# Predictions of a model fitted to DFT for materials that may not exist (not simulated directly)

Q: What does ML-r2SCAN with HSE06's shift give for amorphous Nb35Te30S35 (remark: a learned potential made the glass; this method failed a lab check)?
A: The estimated E_Tauc is 1.53 eV.

Task: estimate the ML-r2SCAN result for ZnPdTeO6 [Cm].
Answer: bulk modulus 137 GPa

Task: estimate the ML-r2SCAN with HSE06's shift result for amorphous W61Zr39 oxynitride with 18% N (remark: a learned potential made the glass; this method failed a lab check).
Answer: estimated E_Tauc 3.50 eV

Task: estimate the ML-r2SCAN result for NdRh2Cd [Fm-3m].
Answer: shear modulus μ 37.8 GPa